# ML estimates for materials that may not exist (not first-principles results)

Ra2LuReW2O11 in P21 by ML-DFT (r2SCAN) → B_0 123 GPa
Fe2Ru2O7 in Fd-3m by ML-r2SCAN+rVV10 → B_0 232 GPa
YRu in Pm-3m by ML-DFT-PBEsol → B_0 126 GPa
CsZnY2As3 in P42/mmc by ML-r2SCAN+rVV10 → B_0 46 GPa
ordered WGe0.25Si1.75 in P4/mmm by ML-DFT (r2SCAN) → B_0 230 GPa
Ti2Ta2PdC3 in R-3m by ML-DFT (r2SCAN) → B_0 237 GPa
Cs2GeAs2 in Ibam by ML-r2SCAN+rVV10 → B_0 19 GPa
TeCdAs2 in R3 by ML-r2SCAN+rVV10 → B_0 35 GPa
ordered Th2Al0.25Ga1.75Co7N in Cccm by ML-DFT (r2SCAN) → B_0 156 GPa
KMgS in P63/mmc by ML-r2SCAN+rVV10 → B_0 21 GPa
Hf20Cu3AgS32 in P-4 by ML-DFT (r2SCAN) → B_0 88 GPa
Ti4CuAu3 in Pmmn by ML-DFT (r2SCAN) → B_0 146 GPa